ML estimates for real and hypothetical materials (not calculations).

According to ML-r2SCAN+rVV10 shifted to the HSE06 gap, matlockite-type SrIF has a long-wavelength refractive-index anisotropy of 0.043.

At the ML-r2SCAN+U shifted to the HSE06 gap level, Sr₄CrSbO₈ (C2/m, #12) shows a long-wavelength refractive-index anisotropy of 0.029.

At the ML-r2SCAN+rVV10 shifted to the HSE06 gap level, C₁₀Ni₁₀N₄O₆Zn (P2₁/c, #14) shows a long-wavelength refractive-index anisotropy of 0.28.

According to ML-r2SCAN shifted to the HSE06 gap+SOC, Cs3GaAs2 (P21/c) has a long-wavelength refractive-index anisotropy of 0.37.

According to ML-r2SCAN+rVV10 shifted to the HSE06 gap, KNaCeBr₆ (P4₂nm, #102) has a long-wavelength refractive-index anisotropy of 0.0131.

According to ML-r2SCAN+U shifted to the HSE06 gap, SrCaCdOF4 (R3) has a long-wavelength refractive-index anisotropy of 0.0210.

According to ML-r2SCAN shifted to the HSE06 gap, InAg₂BPdS₆ (R3m, #160) has a long-wavelength refractive-index anisotropy of 0.35.

At the ML-r2SCAN shifted to the HSE06 gap level, Sc₂O₂Se (P6₃/mmc, #194) shows a long-wavelength refractive-index anisotropy of 0.054.